Predictions of a model fitted to DFT for possibly hypothetical materials (not simulated directly)

| crystal | space group | case | method | remark | result |
|---|---|---|---|---|---|
| Ta3VMn2 | P4/mmm | (110) surface | ML-r2SCAN meta-GGA | - | work function 4.71 eV |
| amorphous SiO2/HfO2 gate stack with 75% Li–25% Sm oxide dipole layer | - | - | ML-r2SCAN meta-GGA | a learned potential made the glass; this method failed a lab check; the HfO2 is largely crystalline | threshold shift -0.779 V |
| lutetium scandium oxide | P63/mmc | - | ML-r2SCAN meta-GGA | without LO-TO splitting | highest zone-center phonon frequency 705 cm⁻¹ |
| R3m InGaZnO4(11-20) on I4/mcm TlInSe2(100) | - | - | ML-r2SCAN+rVV10 with HSE06 band edges | - | valence offset (film less substrate) -1.70 eV |
| double perovskite tricalcium tellurate | - | - | ML-r2SCAN meta-GGA | - | static dielectric constant 14.0 |
| (Lu2O3)0.482(Al2O3)0.336(WO3)0.182 glass | - | - | ML-r2SCAN meta-GGA | a learned potential made the glass | static dielectric constant 12.9 |
| MnCr3Se8(31-1) surface | C2/m | - | an ML model of the study of adsorption in HSE06 (starting from r2SCAN's structures) | - | adsorption energy of N by HSE06 1.40 eV |
| crystalline W3Ir in contact with a-ZrO2, with 7 interfacial O atoms per nm² | - | - | ML-r2SCAN meta-GGA | a learned potential made the glass; this method failed a lab check | effective work function 4.68 eV |
| (SrO)0.63(SiO2)0.37 glass | - | - | ML-r2SCAN meta-GGA | a learned potential made the glass | formation energy -3.17 eV/atom |
| BaPdS2(110) covered by aluminum arsenide (110) | - | - | ML-r2SCAN+rVV10 with HSE06 band edges | - | valence offset (film less substrate) 0.23 eV |
| NbPd3(001)/cubic cadmium sulfide (100) Schottky contact | - | - | ML-r2SCAN+rVV10 with HSE06 band edges | this method failed a lab check | electron barrier 0.67 eV |
| amorphous Ge39As22Se39 | - | - | ML-r2SCAN+rVV10 | a learned potential made the glass | Young's modulus 31.0 GPa |
| Sb22Te54Se24 glass (at.%) | - | - | ML-r2SCAN+rVV10 | a learned potential made the glass | Young's modulus 20.0 GPa |
| Fm-3m SnF3(111) on F-43m InSb(110) | - | - | ML-r2SCAN+rVV10 with HSE06 band edges | - | valence offset (film less substrate) -2.88 eV |
| (B2O3)0.587(TiO2)0.413 glass | - | - | ML-r2SCAN+rVV10 | a learned potential made the glass | formation energy -2.72 eV/atom |
| WPd | Cmmm | Pd_W + W_Pd antisite pair, charge: 0 | ML-r2SCAN meta-GGA | - | energy to exchange two nearby atoms 0.97 eV |
| Zr5Fe4CoGe3W7 | P3m1 | - | ML-r2SCAN meta-GGA | - | shear modulus 100 GPa |
| FeBi4O12 | P1 | - | ML-r2SCAN+U | - | hole mass 6.9 m_e |
| lead(111)/bismuth oxychloride (001) stack | - | - | ML-r2SCAN+rVV10 | this method failed a lab check | work of separation 0.28 J/m² |
| BaMn3S4 | P21/m | - | ML-r2SCAN meta-GGA | - | mean linear thermal expansion at 300 K 12.8 ppm/K |
| Sr4SbAsO | I4mm | - | ML-GW (G₀W₀@r2SCAN) | - | predicted band gap 2.27 eV |
| Ge13Sb42Se45 glass (at.%) | - | - | ML-r2SCAN meta-GGA | a learned potential made the glass | static dielectric constant 26.6 |
| V5Mo4Cr | P4/mmm | - | ML-r2SCAN meta-GGA | - | plasma frequency 6.30 eV |
| Si0.56Sc0.25B0.19O1.23N0.37 glass | - | - | ML-r2SCAN+rVV10 | a learned potential made the glass | Young's modulus 95 GPa |